Machine-learning estimates, not calculations

Task: estimate the ML-HSE06 result for S substituting for O beside Ga in place of one Al atom in sapphire (Al2O3) (remark: shallow levels aren't counted).
Answer: transition level above valence band (+4/+2) 0.61 eV

Q: What does ML-predicted HSE06 give for interstitial fluorine beside carbon substituting for hafnium in monoclinic HfO2 (remark: shallow levels aren't counted)?
A: The E(-1/-3) − E_VBM is 4.48 eV.

Q: What does ML-estimated HSE06 give for one Cd atom in place of a host Ga atom paired with a single Fe interstitial at nearest-neighbour distance in wurtzite GaN (remark: shallow levels aren't counted)?
A: The energy of the +2/+1 transition above the valence band top is 0.47 eV.

Q: What does ML-predicted HSE06 give for Zn on Ga's site next to interstitial Na in β-Ga2O3 (remark: shallow levels aren't counted)?
A: The +2/+1 charge-state transition energy above the VBM is 0.35 eV.

Q: What does estimated HSE06 give for the nearest-neighbour pair of the Co-on-C substitution and N occupying one C site in 4H-SiC (P63mc) (remark: shallow levels aren't counted)?
A: The position of the +3/+2 level above the VBM is 0.11 eV.

Q: What does ML-HSE06 give for the N_O-Zn_Ge complex in hexagonal GeO2 (remark: shallow levels aren't counted)?
A: The E(+3/+2) − E_VBM is 0.72 eV.

Task: estimate the ML-estimated HSE06 result for the C_O-In_Zr complex in monoclinic ZrO2 (P21/c) (remark: shallow levels aren't counted).
Answer: ε(+1/0) referenced to the valence band edge 3.21 eV

Task: estimate the surrogate HSE06 result for a complex of Si in place of one O atom and a Sn_La substitution in hexagonal La2O3 (remark: shallow levels aren't counted).
Answer: +5/+3 ionization level above the VBM 2.5 eV

Task: estimate the estimated HSE06 result for a complex of a Cd_Si substitution and nitrogen on the oxygen site in alpha-quartz SiO2 (remark: shallow levels aren't counted).
Answer: location of ε(-1/-2) above the valence band edge 4.65 eV

Q: What does surrogate HSE06 give for an empty Ti lattice site in the first coordination shell of Fe substituting for Ti in rutile (TiO2) (remark: shallow levels aren't counted)?
A: The transition level above valence band (+1/0) is 0.68 eV.

Q: What does ML-HSE06 give for C at a N site beside a B_Si substitution in β-Si3N4 (P63/m) (remark: shallow levels aren't counted)?
A: The ε(+1/0) above the valence band maximum is 0.72 eV.

Task: estimate the estimated HSE06 result for Au replacing a C atom next to a C_i interstitial in C (Fd-3m) (remark: shallow levels aren't counted).
Answer: transition level above valence band (-1/-2) 4.29 eV

Task: estimate the ML-estimated HSE06 result for the Ag_Zn-Cd_In complex in InGaZnO4 (P2/m) (an ordered alloy) (remark: shallow levels aren't counted).
Answer: transition level for -1/-2 relative to the VBM 1.39 eV

Task: estimate the ML-estimated HSE06 result for S on N's site next to interstitial Li in cubic BN (remark: shallow levels aren't counted).
Answer: (+2/0) level measured from the valence band maximum 4.26 eV

Q: What does surrogate HSE06 give for a tungsten atom occupying a sulfur site beside phosphorus replacing a tungsten atom in 2H-WS2 (remark: shallow levels aren't counted)?
A: The 0/-1 level relative to the VBM is 0.2 eV.

Task: estimate the ML-HSE06 result for the nearest-neighbour pair of a single C atom replacing Si and S occupying one Si site in SiGe, ordered as zinc blende (the real alloy is random) (remark: shallow levels aren't counted).
Answer: ε(+2/+1) referenced to the valence band edge 0.34 eV

Task: estimate the ML-predicted HSE06 result for a single Ta atom replacing Hf with Ta at a site normally held by Hf as its nearest neighbour in HfZrO4 (Pc) (an ordered alloy) (remark: shallow levels aren't counted).
Answer: -1/-2 thermodynamic level (from VBM) 5.06 eV

Task: estimate the surrogate HSE06 result for Se on N's site next to interstitial H in wurtzite AlN (P63mc) (remark: shallow levels aren't counted).
Answer: thermodynamic charge transition level (+2/0) from the valence band 2.61 eV

Q: What does ML-predicted HSE06 give for the nearest-neighbour configuration of the Si-on-Ga substitution and a single F atom replacing As in zinc-blende GaAs (remark: shallow levels aren't counted)?
A: The (+1/-1) level measured from the valence band maximum is 0.96 eV.

Task: estimate the estimated HSE06 result for an iron atom occupying a titanium site next to an Y_Ti substitution in antiferrodistortive SrTiO3 (remark: shallow levels aren't counted).
Answer: -2/-3 thermodynamic level (from VBM) 3.19 eV

Q: What does ML-estimated HSE06 give for the Zn_In-N_i complex in bixbyite In2O3 (remark: shallow levels aren't counted)?
A: The +2/+1 level relative to the VBM is 0.96 eV.